A fitted model's guesses for known or invented materials (not calculations)

ML-r2SCAN+rVV10 gives a-As-Se-Ge (31 at.% Se and 23 at.% Ge, balance As) (remark: a learned potential made the glass) a mass density of 4.64 g cm⁻³.
ML-r2SCAN+rVV10 gives amorphous In64Ge23Zn13 oxide (remark: a learned potential made the glass) a mass density of 6.21 g cm⁻³.